RuNb2Hf2 in P4/mnc by ML-r²SCAN → total solar absorptance of an opaque surface 37.5 %
Pt3PdIr4 in P3m1 by ML-r²SCAN → total solar absorptance of an opaque surface 19.4 %
Al4AuNi5 in P4/mmm by ML-r²SCAN → total solar absorptance of an opaque surface 36.5 %
Ti4YN6 in Cmcm by ML-r²SCAN → total solar absorptance of an opaque surface 65.1 %
ZnNi3N in Pm-3m by ML-r²SCAN → total solar absorptance of an opaque surface 51.5 %
Au3Ga2In2 in P4/mnc by ML-r²SCAN → total solar absorptance of an opaque surface 20.5 %
Mn3Cr5 in Cmmm by ML-r²SCAN → total solar absorptance of an opaque surface 50.3 %
Co2Au8Pd in C2/m by ML-r²SCAN → total solar absorptance of an opaque surface 31.6 %
Sc4Sn7Pt in P4/mmm by ML-r²SCAN → total solar absorptance of an opaque surface 36.6 %
Bi2La7BaSb5 in I4/mmm by ML-r²SCAN+rVV10 → total solar absorptance of an opaque surface 64.0 %
GaIr5Ag4 in C2/m by ML-r²SCAN → total solar absorptance of an opaque surface 32.2 %
Sc6Sn5 in Ibam by ML-r²SCAN → total solar absorptance of an opaque surface 47.9 %